# Estimates from a network trained on simulations for materials that may not exist (not first-principles results)

Formula	Symmetry	System	Method	Remark	Result
CdZnS2	Pmc21	Li on Cd's site, in the growth that favours it most	ML-r2SCAN with HSE06 band edges	further charges may be stable	defect formation energy at mid-gap 0.08 eV
indium(101) on osmium dioxide (110) (rutile structure)	-	-	ML-r2SCAN+rVV10	this method failed a lab check	work of separation 1.97 J/m2
SnGeO4	Pnma	(100) facet	ML-DFT (r2SCAN)	-	surface energy γ 1.00 J/m2
KBiTiO4	P2_1/c	-	ML-r2SCAN+rVV10	-	formation energy -2.38 eV atom⁻¹